Machine-learning estimates, not calculations

tetragonal germania, Sc_Ge-V_Ge pair / surrogate HSE06 / binding energy (positive if they attract) (Fermi level at the valence band's top): 1.89 eV